This document contains no calculations or measurements, only machine-learned estimates of what each named method would give. Some random noise has been added.

Based on estimated r2SCAN+rVV10, the relaxed separation work for the Sn(100)/B-ended aluminium diboride-type ZrB2(0001) interface after the addition of Cl at an areal density of 3.5 nm^-2 (remark: this method has passed no lab check, and failed one on pairs that react) is estimated at 1.4 J/m2.
With estimated r2SCAN+rVV10, the relaxed separation work for In(101) bonded to tungsten carbide-type TaN(10-10) with F at a dose of 8.9e14 cm^-2 in between (remark: this method has passed no lab check, and failed one on pairs that react) is about 1.16 J/m².
Estimated separation energy per unit area (after relaxation, impurity kept on the side that minimizes the energy) for the interface between Be(0001) and B-ended TaB2(0001) (aluminium diboride structure) containing 0.08 ML of H (remark: this method has passed no lab check, and failed one on pairs that react) (estimated r2SCAN+rVV10): 2.3 J/m².
If estimated r2SCAN+rVV10 is used for the Re(0001)-on-β-silicon nitride-type Si3N4(0001) interface carrying 4.0 atoms/nm² of B (remark: this method failed its lab check), the resulting relaxed separation work (lower of the values for leaving the impurity on the film or on the substrate) is 3.9 J/m2.
Question: For a layer of Re(0001) on a substrate of Si3N4(0001) (β-silicon nitride structure) with 10.0 B atoms per square nanometre sandwiched between them (remark: this method failed its lab check), what is the relaxed work of separation (cost per unit area of detaching the film, with the impurity on the more favourable face) in estimated r2SCAN+rVV10? Answer: 3.34 J/m².
Result for an interface holding Mg at an areal density of 11.7 nm^-2 between Sn(100) and Sc-ended aluminium diboride-type ScB2(0001) (remark: this method has passed no lab check, and failed one on pairs that react), estimated r2SCAN+rVV10 level, relaxed separation work (lower of the values for leaving the impurity on the film or on the substrate): about 1.6 J/m².
With estimated r2SCAN+rVV10, the work of separation after relaxation for the Pt(001)/BiOCl(001) (matlockite structure) boundary decorated with O at a coverage of 0.90 ML (remark: this method failed a lab check: a work of adhesion's change between two substrates) is 0.47 J/m2.
In the estimated r2SCAN+rVV10 description of Rh(111) in contact with O-ended delafossite-type PdCoO2(0001) across an interface containing 10.4 atoms/nm² of Mg (remark: this method has passed no lab check, and failed one on pairs that react), the work of separation (relaxed, with the impurity staying on whichever surface gives the lower energy) is 3.9 J/m2.
What does estimated r2SCAN+rVV10 give for the relaxed work of adhesion of Rh(111) in contact with FeB-type TiSi(110) across an interface containing 13.5 B atoms per square nanometre (remark: this method has passed no lab check, and failed one on pairs that react)? about 3.8 J/m².
The estimated r2SCAN number for the work of separation after relaxation of delafossite-type PtCoO2(01-12) coated with Rh(111), with C at 2.9 atoms per nm² at the boundary (remark: not checked against measurements) is 2.0 J/m2.
